crystal & space group & functional & remark & net moment [μB/atom] \\
\hline
orthorhombic Al₃Dy₂V & Cmcm, orthorhombic & ML-r²SCAN & 4f moments left out & 0.00 \\